Predictions of a model fitted to DFT for known or invented materials (not simulated directly)

Compound	Functional	Remark	Formation energy [eV/atom]
amorphous S₀.₃₆Ge₀.₂₉Te₀.₂₂Si₀.₁₃	ML-r2SCAN+D3	a learned potential made the glass	-0.2
amorphous silicon aluminum scandium oxynitride (Si₀.₄₇Al₀.₃₇Sc₀.₁₆O₁.₂₆₂N₀.₃₁₅)	ML-r2SCAN meta-GGA	a learned potential made the glass	-2.7
amorphous Ga₀.₅₂Se₀.₂₇Sb₀.₂₁	ML-r2SCAN+D3	a learned potential made the glass	-0.3
amorphous Ge82Mg18 oxynitride with 37% N	ML-r2SCAN meta-GGA	a learned potential made the glass	-1.6